compound	space group	functional	result
Mn2CoB	P4/nmm, #129	ML-r²SCAN, quasi-harmonic to first order	αV/3 at 300 K (r2SCAN) 11.0 ppm/K
Ca6SnO4	P63mc, #186	ML-r²SCAN, quasi-harmonic to first order	αV/3 at 300 K (r2SCAN) 14.0 ppm/K
ScCrC2	P63/mmc	ML-r²SCAN, quasi-harmonic to first order	αV/3 at 300 K (r2SCAN) 7.0 ppm/K
GdLiO3	Pnma, #62	ML-r²SCAN+U	average linear thermal expansivity at T = 300 K 14.7 ppm/K